# Output of a DFT surrogate for real and hypothetical materials (not calculations)

[ML-r²SCAN] (130) TlIO₄ surface in I4₁/a, tetragonal: adsorption energy of N by r2SCAN = 2.75 eV
[ML-r²SCAN] CdTh(PO₄)₂ in P2₁, monoclinic: shear modulus = 39.5 GPa
[ML-r2SCAN+rVV10] glassy Hf₀.₆₅W₀.₂₉Ta₀.₀₆Ox (remark: a learned potential made the glass): formation energy = -3.14 eV/atom
[ML-r2SCAN+rVV10] (112̄0) MgMnCl₃ surface in P6₃/mmc, hexagonal: surface energy = 0.32 J/m2
[ML-r2SCAN+rVV10] glassy Te₀.₄₉Y₀.₃₂In₀.₁₉ (remark: a learned potential made the glass): formation energy = -0.89 eV/atom
[ML-HSE] Cs₅TlCl₆ in C2/m, monoclinic: electronic permittivity = 2.55
[ML-HSE] Bi₁₆ZnNi₇O₄₈ in C2/m, monoclinic: estimated band gap = 0.15 eV
[ML-r²SCAN] DyPtGa in P6̄m2, hexagonal: plasma frequency = 5.38 eV
[ML-r²SCAN] Mg₂VSbO₆ in R3, rhombohedral (remark: without LO-TO splitting): highest zone-center phonon frequency = 702 cm-1
[ML-r²SCAN] V₃Bi/a-Al₂O₃ interface (remark: a learned potential made the glass): unrelaxed work of separation = 0.40 J/m²
[ML-r2SCAN with HSE06's shift] glassy silicon aluminum oxynitride (Si₀.₉₅Al₀.₀₅O₁.₆₁₃N₀.₂₄₁) (remark: a learned potential made the glass; this method failed a lab check): estimated Tauc gap = 6.31 eV
[ML-r²SCAN] V₃Pt/a-HfO₂ interface (remark: a learned potential made the glass; this method failed a lab check): effective work function = 3.96 eV